Meanwhile, the ML-estimated Debye temperature of LaCB2 is 643 K.
Meanwhile, the ML-estimated Debye temperature of Mo4Ga20.85S0.15 is 252 K.
Meanwhile, the ML-estimated Debye temperature of V7.9W0.1Rh is 498 K.
Meanwhile, the ML-estimated Debye temperature of LiSb is 226 K.